| Formula | Method | Remark | Estimated E_g (Tauc) [eV] |
|---|---|---|---|
| non-crystalline 85Sc2O3·10P2O5·5B2O3 | ML-r2SCAN with HSE06's shift | a learned potential made the glass; this method failed a lab check | 5.5 |
| non-crystalline La0.64Si0.2Sc0.16O0.64N0.64 | ML-r2SCAN with HSE06's shift | a learned potential made the glass; this method failed a lab check | 3.1 |
| amorphous Ge20Sc51Se29 | ML-r2SCAN with HSE06's shift | a learned potential made the glass; this method failed a lab check | 2.3 |
| non-crystalline 62.8SiO2·28.2La2O3·9MgO | ML-r2SCAN with HSE06's shift | a learned potential made the glass; this method failed a lab check | 6.3 |